Q: What does ML-r2SCAN+rVV10 on a learned potential's paths give for vacancy-mediated selenium self-diffusion in La2U2Se9 (Pmma) (path: the easiest)?
A: The migration barrier is 0.50 eV.

Task: estimate the ML-r2SCAN+rVV10 result for Os2Te3Se (P21).
Answer: enthalpy of formation -0.15 eV per atom

Task: estimate the ML-r2SCAN+rVV10 result for K2CaI2Cl2 (I4/mmm).
Answer: electron effective mass m* 0.43 m0

Task: estimate the ML-r2SCAN+rVV10 result for amorphous 41.8Ta2O5-51.1TeO2-7.1GeO2 (mol%) (remark: a learned potential made the glass).
Answer: formation energy relative to the pure elements -2.33 eV per atom

Task: estimate the ML model of a calculation of effective masses (r2SCAN on HSE06+D3's structure, without spin-orbit coupling) result for Al2CS (Pm).
Answer: mean hole effective mass mh* 0.91 m0

Task: estimate the ML-r2SCAN with hybrid band edges result for amorphous Hf0.9Tm0.1O1.95 on GaN (remark: a learned potential made the glass; this method failed a lab check; 4f levels left out).
Answer: conduction band offset (CBO, Hf0.9Tm0.1O1.95 relative to GaN) 1.86 eV

Task: estimate the ML-r²SCAN result for a-Ti60Ge40 (remark: a learned potential made the glass).
Answer: formation energy relative to the pure elements -0.45 eV per atom

Q: What does ML-r²SCAN give for a neutral missing ruthenium atom in Ca6Ru7Ga16 (Fm-3m) (at the Ru-rich extreme)?
A: The defect formation enthalpy ΔHf is 0.60 eV.

Q: What does ML-r2SCAN+rVV10 give for SnCr3Sb17 (P3m1)?
A: The predicted energy gap is 0.00 eV.

Task: estimate the ML-r²SCAN result for Ba6Ir2Ag (P-31m).
Answer: plasma frequency 2.14 eV

Task: estimate the ML-r2SCAN+rVV10 result for the (530) surface of Sr3Sb2O (Cmcm).
Answer: vacuum work function 3.47 eV

Q: What does ML-r²SCAN give for Er2AlV7O22 (P4322)?
A: The static dielectric constant κ is 9.8.